W$_{0.71}$Ge$_{0.19}$Ti$_{0.06}$Zr$_{0.04}$O$_{2.71}$ glass
functional: ML-r²SCAN+rVV10
remark: a learned potential made the glass
mean bond length: 1.844 Å

Se$_{0.55}$As$_{0.28}$Ge$_{0.17}$ glass
functional: ML-r²SCAN+rVV10
remark: a learned potential made the glass
mean bond length: 2.416 Å

Te$_{0.82}$Fe$_{0.1}$In$_{0.08}$ glass
functional: ML-r²SCAN+rVV10
remark: a learned potential made the glass
mean bond length: 2.797 Å

amorphous Sb50Ge31Ga19 oxide
functional: ML-r²SCAN+rVV10
remark: a learned potential made the glass
mean bond length: 1.913 Å

amorphous Ca51Ni35Fe14 oxide
functional: ML-r²SCAN+rVV10
remark: a learned potential made the glass
mean bond length: 2.299 Å

amorphous Ta48W30Ge22 oxide
functional: ML-r²SCAN+rVV10
remark: a learned potential made the glass
mean bond length: 1.883 Å

Hf$_{0.72}$Si$_{0.28}$O$_{x}$ glass
functional: ML-r²SCAN+rVV10
remark: a learned potential made the glass
mean bond length: 2.006 Å

glassy Fe$_{0.55}$Zr$_{0.25}$B$_{0.14}$Al$_{0.06}$
functional: ML-r2SCAN
remark: a learned potential made the glass
mean bond length: 2.680 Å

Al$_{0.55}$Ba$_{0.45}$O$_{1.28}$ glass
functional: ML-r²SCAN+rVV10
remark: a learned potential made the glass
mean bond length: 2.349 Å

Al$_{0.54}$Hf$_{0.28}$Y$_{0.18}$O$_{1.64}$ glass
functional: ML-r²SCAN+rVV10
remark: a learned potential made the glass
mean bond length: 2.015 Å

Te$_{0.53}$Sb$_{0.35}$Ga$_{0.12}$ glass
functional: ML-r²SCAN+rVV10
remark: a learned potential made the glass
mean bond length: 2.821 Å

amorphous Si53La31Bi16 oxynitride with 32% N
functional: ML-r²SCAN+rVV10
remark: a learned potential made the glass
mean bond length: 2.160 Å

In$_{0.65}$Si$_{0.14}$Ga$_{0.13}$Mg$_{0.08}$O$_{1.53}$ glass
functional: ML-r²SCAN+rVV10
remark: a learned potential made the glass
mean bond length: 2.059 Å

Al$_{0.64}$La$_{0.36}$O$_{x}$ glass
functional: ML-r²SCAN+rVV10
remark: a learned potential made the glass
mean bond length: 2.134 Å

Lu$_{0.33}$Si$_{0.32}$Al$_{0.19}$Hf$_{0.16}$O$_{1.74}$ glass
functional: ML-r²SCAN+rVV10
remark: a learned potential made the glass
mean bond length: 1.994 Å

Si$_{0.67}$B$_{0.28}$Ni$_{0.05}$ glass
functional: ML-r2SCAN
remark: a learned potential made the glass
mean bond length: 2.332 Å